Predictions of a model fitted to DFT for known or invented materials (not first-principles results)

| Compound | Method | Specific interface energy γi [J m⁻²] |
|---|---|---|
| Nb2Se/SiGe (110) stack | ML-r²SCAN | 0.58 |
| V3Si/4H-SiC (000-1) stack | ML-r²SCAN | 1.97 |
| TaSn2/c-BN (001) stack | ML-r²SCAN | 4.40 |
| Mg3La on AlGaN2(0001) | ML-r²SCAN | 0.14 |